ML-r2SCAN gives Ca$_4$Mg$_2$Si$_6$Ge$_3$ (P$\bar{3}$1m) an imaginary part of the interband dielectric function at 1 eV of 11.
ML-r2SCAN gives ScPt$_5$ (P6/mmm) an imaginary part of the interband dielectric function at 1 eV of 49.
ML-r2SCAN predicts that In$_3$Pt$_4$Zn$_7$ (C2/m) has an imaginary part of the interband dielectric function at 1 eV of 46.
ML-r2SCAN predicts that K$_3$Rh$_2$O$_7$ (I4/mmm) has an imaginary part of the interband dielectric function at 1 eV of 9.
ML-r2SCAN gives PoCr$_2$ (Fd$\bar{3}$m) an imaginary part of the interband dielectric function at 1 eV of 22.
ML-r2SCAN predicts that Cu$_7$Au$_3$Ga$_4$ (C2/m) has an imaginary part of the interband dielectric function at 1 eV of 28.
ML-r2SCAN predicts that Rh$_2$PdSb (P4/mmm) has an imaginary part of the interband dielectric function at 1 eV of 37.
ML-r2SCAN predicts that MgGaGe (P4/nmm) has an imaginary part of the interband dielectric function at 1 eV of 25.
ML-r2SCAN gives BaPd$_2$Ge (Pmmn) an imaginary part of the interband dielectric function at 1 eV of 19.
ML-r2SCAN predicts that CeLaZn$_{10}$ (Pmmm) has an imaginary part of the interband dielectric function at 1 eV of 36.
ML-r2SCAN gives Sc$_2$GaAl$_3$ (R$\bar{3}$m) an imaginary part of the interband dielectric function at 1 eV of 25.
ML-r2SCAN predicts that HfNb$_4$C$_4$N (I4/mmm) has an imaginary part of the interband dielectric function at 1 eV of 18.